# Predictions of a model fitted to DFT

Within ML-DFT (r2SCAN), Ti4GaNi2 [Cmcm] is found to have a best-axis ρλ of 15.1 ×10⁻¹⁶ Ω m².
TaIr2Al [P4/mmm] was studied in ML-DFT (r2SCAN), where its best-axis ρλ equals 8.9 ×10⁻¹⁶ Ω m².
Nb2Pd8Bi [C2/m] was studied in ML-DFT (r2SCAN), where its best-axis ρλ equals 16.0 ×10⁻¹⁶ Ω m².
MoCo5 [P2/m] was studied in ML-DFT (r2SCAN), where its best-axis ρλ equals 7.9 ×10⁻¹⁶ Ω m².
Na2Rb3OsO6 [C2/m] was studied in ML-DFT (r2SCAN), where its best-axis ρλ equals 132 ×10⁻¹⁶ Ω m².
Within ML-DFT (r2SCAN), LaMgGe3Rh5 [P-3m1] is found to have a best-axis ρλ of 15.2 ×10⁻¹⁶ Ω m².
Yb3Ga2As2S2 [R-3m] was studied in ML-DFT (r2SCAN), where its best-axis ρλ equals 101 ×10⁻¹⁶ Ω m².
ScCoB4 [Pbam] was studied in ML-DFT (r2SCAN), where its best-axis ρλ equals 17.8 ×10⁻¹⁶ Ω m².